Properties predicted by machine learning for real and hypothetical materials (not simulated directly):

[ML-HSE06 + SOC] GaAs/AlAs1−xSbx (x = 0.375) heterojunction, strained to GaAs (001) (remark: this method failed a lab check): valence band lineup (GaAs measured from AlAs0.625Sb0.375) = -0.1 eV